ML-r²SCAN+rVV10 predicts that B4Ga12H18O3 (space group Pbam) has an average electron effective mass of 0.71 mₑ. ML-r2SCAN gives As2O6Rh (space group P4_2/mnm) an electrical resistivity at 300 K of 37.0 μΩ cm. ML-r2SCAN gives InZrMn2 (space group Pmmm) a bulk modulus of 79 GPa. ML-r²SCAN+rVV10 predicts that the tin(110)/potassium fluoride (100) interface (remark: this method failed a lab check) has an interface separation energy of 0.21 J/m^2. ML-r²SCAN+rVV10 predicts that Dy3In6Mg3Pd4 (space group Cmcm) (remark: 4f levels left out) has a predicted band gap of 0.00 eV. ML-r²SCAN+rVV10 gives BaHgSnTe4 (space group I222) (remark: without LO-TO splitting) a highest Γ-point phonon frequency of 196 cm⁻¹. ML-HSE06 gives Cl8Pb2U (space group C2/m) a predicted band gap of 3.12 eV. ML-r2SCAN predicts that a neutral manganese vacancy defect (Vac_Mn) in IrMn3 (space group Pm-3n) (Mn-rich) has a formation enthalpy of 1.84 eV. ML-r2SCAN gives MgRh6Ru (space group P4/mmm) a shear elastic modulus of 132 GPa. ML-r2SCAN gives a dilute Ag solute in W (space group Im-3m) a solution energy relative to the elemental solute of 2.68 eV. ML-r2SCAN gives a dilute Ge solute in Pt (space group Fm-3m) a solution energy relative to the elemental solute of -0.72 eV. ML-r²SCAN+U predicts that Ba3Mn2O9Ru (space group R3m) has a predicted band gap of 0.49 eV. ML-r²SCAN+rVV10 predicts that amorphous Y29.2Si5.1Al4.7O61 (remark: a learned potential made the glass) has a Young's modulus of 111 GPa. ML-r2SCAN gives Co5Ir2Ta2TiWZn5 (space group P-4m2) a shear elastic modulus of 86 GPa. ML-TASK gives Nb7O40PtTa7W (space group Cm) a predicted band gap of 2.33 eV. an ML model of the study of adsorption in HSE06 (starting from r²SCAN's structures) gives the (110) surface of Pb3S4 (space group P42/mbc) an E_ads(O) from HSE06 of 2.02 eV. ML-r2SCAN predicts that a neutral Se vacancy in Y12Si5Se28 (space group P3) (Se-rich) has a formation enthalpy of 2.10 eV. ML-r²SCAN+rVV10 predicts that the ML tungsten disulfide/niobium disulfide interface has a Wad (unrelaxed) of 0.32 J/m^2. ML-HSE06 gives a (013)-oriented F4OSrTi surface (space group P-1) (from the bulk band edges) an ionization energy of 9.10 eV. ML-r²SCAN+rVV10 gives Be3In2P4 (space group P-3m1) a formation energy from the elements of -0.16 eV per atom. ML-r2SCAN predicts that ErFe6Si8Y3 (space group Cmcm) has an electrical resistivity at 300 K of 78 μΩ cm. ML-r2SCAN gives amorphous Lu/Al-doped HfO2 (18 cation % Lu and 4 cation % Al) (remark: a learned potential made the glass) a static dielectric constant ε0 of 17.9. ML-r2SCAN predicts that Fe2Ho3Ni7 (space group R-3m) has a bulk modulus of 138 GPa. ML-r²SCAN+rVV10 predicts that amorphous Te21.6Nb8Zn3.7O66.8 (remark: a learned potential made the glass) has a formation energy per atom of -1.63 eV per atom. ML-r2SCAN gives a (001)-oriented Ba2GeO4 surface (space group P2_1/c) a surface energy σ of 0.66 J/m^2. ML-r²SCAN with hybrid band edges predicts that the a-Sm2O3–gallium antimonide interface (remark: a learned potential made the glass; this method failed a lab check; 4f levels left out) has a conduction band offset (CBO, Sm2O3 relative to GaSb) of 1.84 eV. ML-r2SCAN predicts that titanium monoantimonide/InAlP2(110) has an energy per unit interface area of 0.53 J/m^2. ML-r2SCAN gives a-HfSiO4 with a crystalline MoZrC2 overlayer, with 4.5 interfacial O atoms per nm² (remark: a learned potential made the glass; this method failed a lab check) an effective work function of the metal on the dielectric of 4.15 eV. ML-r²SCAN+rVV10 gives the yttrium dihydride (111)/boron phosphide (110) interface, coincidence cell 2 (remark: this method failed a lab check) an interface separation energy of 1.92 J/m^2. ML-r2SCAN predicts that amorphous Ge47B37Zr16 oxide (remark: a learned potential made the glass) has a static dielectric constant ε0 of 6.76. ML-r²SCAN+U predicts that MnO6Zr2 (space group C2/m) has an average electron effective mass of 1.53 mₑ. ML-r²SCAN+rVV10 gives amorphous Hf78Y18Al4 oxide (remark: a learned potential made the glass) a density of 8.57 g/cm3.